Surrogate-model predictions

estimated HSE06 gives Te at a substitutional site complexed with interstitial Mn in diamond cubic Si a binding energy of the complex ((Te$_{Si}$-Mn$_{i}$)$^{+}$ formed from Te$_{Si}^{+}$ + Mn$_{i}^{0}$, energy cost of separating the pair) of 0.92 eV. ML-estimated HSE06 gives P-vacancy-assisted migration of P-site C in GaP [F-43m, No. 216] (zinc-blende, doubly negative) a migration barrier of 2.67 eV.